Crystal  Space group  System  Functional  Remark  Result
BaBeTe2O7  Ama2  Li on O's site  ML-HSE06  further charges may be stable  transition level above valence band (0/-1) 2.82 eV
GaSb/In$_{x}$Al$_{1-x}$As (x = 0.375) interface on In$_{0.375}$Ga$_{0.625}$As(001)  -  -  ML-HSE06 with spin–orbit coupling  this method failed a lab check  hole barrier from the first layer into the second 1.28 eV
cubic VRuAs  F$\bar{4}$3m, No. 216  arsenic-site carbon (C$_{As}$)  ML-r2SCAN with HSE06 band edges  further charges may be stable  transition level above valence band (0/-1) 0.31 eV
TaC (100)/single-layer BiOCl junction  -  -  ML-r2SCAN+rVV10  -  unrelaxed work of separation 0.48 J/m²
orthorhombic Ti$_{2}$MnO$_{4}$  Fdd2, No. 43  (111) face  ML-r2SCAN  -  surface energy 1.11 J/m²
rhombohedral MgBe$_{4}$Al$_{2}$C$_{4}$  R3m, No. 160  -  ML-r2SCAN  -  shear modulus 152 GPa
cubic Sc$_{6}$Ir$_{16}$Ge$_{7}$  Fm$\bar{3}$m, No. 225  -  ML-r2SCAN  without LO-TO splitting  highest zone-center phonon frequency 312 cm⁻¹
Al-Si-O-N glass (cation ratio Al:Si = 50:50, N/(N+O) = 0.34)  -  -  ML-r2SCAN+rVV10  a learned potential made the glass  formation energy -2.37 eV/atom
trigonal FrKNaSb  P$\bar{3}$m1, No. 164  -  ML-r2SCAN  -  formation energy -0.54 eV per atom
Ga–Ge–B–S glass (16 at.% Ga, 9 at.% Ge, 15 at.% B and 60 at.% S)  -  -  ML-r2SCAN+rVV10  a learned potential made the glass  density 2.78 g/cm³
tetragonal YSnTe  I4/mmm, No. 139  -  ML-r2SCAN+rVV10  -  formation energy -1.13 eV per atom
CoAl (110) on top of Y$_{2}$Si$_{2}$O$_{7}$ (110) (thortveitite structure)  -  -  ML-r2SCAN+rVV10  this method failed a lab check  work of separation 1.04 J/m²